Approximate values: calculated results with some random noise added.

Estimated electron SBH shift for substitutional P on Si site 1 (3 Ge and 1 Si neighbors) in layer 2 of the a-Ni₀.₅₀(Si,Ge)0.50/Si₀.₅Ge₀.₅ interface (sample 4) (approximate HSE06 + SOC): about -0.3 eV.
The approximate r²SCAN (Ansatz, unrelaxed) prediction for the electron SBH shift of substitutional S on Si site 1 (3 Ge and 1 Si neighbors) in layer 2 of the a-Ti₀.₅₀(Si,Ge)0.50/Si₀.₅Ge₀.₅ interface (sample 10) is -0.3 eV.
Property: electron SBH shift; system: C substituting for Si in plane 3 (site 1, 4 Si neighbors) at the a-Ni₀.₅₀Si₀.₅₀/Si interface, sample 1; approximate r²SCAN (VASP, relaxed) value: about -0.03 eV.
Note that the approximate HSE06 + SOC electron SBH shift for sample 6 of the Si/amorphous Ti₀.₅₀Si₀.₅₀ junction with Si replaced by Sb at site 1 of the film (neighbour shell of 2 Ti and 4 Si) is -0.29 eV.
